{"formula": "amorphous Si54In46 oxide", "xc": "ML-r2SCAN+rVV10", "remark": "a learned potential made the glass", "density ρ [g/cm3]": 4.31}
{"formula": "tetragonal potassium samarium mercury oxide K2Sm2HgO5", "sg": "I4/mmm, tetragonal", "xc": "ML-r2SCAN", "shear modulus [GPa]": 32.6}
{"formula": "cubic actinium nickel silver arsenide Ac3Ni7AgAs7", "sg": "F-43m, cubic", "xc": "ML-r2SCAN", "room-temperature resistivity [μΩ·cm]": 70}
{"formula": "(10-10)-oriented trigonal manganese nitride MnN surface", "sg": "P3m1, trigonal", "xc": "ML-r2SCAN", "surface formation energy [J m-2]": 1.31}